These calculated values have been blurred a little, so none is exact.

We consider LaZn5 on ZnO(000-1) (remark: this method failed its lab check), for which the approximate r2SCAN with HSE06 band edges p-SBH is 2.7 eV.
With the approximate r2SCAN+rVV10 with HSE06 band edges functional, the p-SBH for cubic Co₂MnSi(110) on top of orthorhombic Sc₂Te₃(001) (remark: this method failed a lab check: a barrier's change between two metals on one substrate) works out to 0.58 eV.
This section concerns Cu2Sb on O-terminated diamond(110) (remark: this method failed its lab check), whose p-SBH in approximate r2SCAN with HSE06 band edges is 1.41 eV.
Approximate r2SCAN with HSE06 band edges p-SBH for Rh₂Sn on Si(111) (remark: this method failed its lab check): about 0.72 eV.
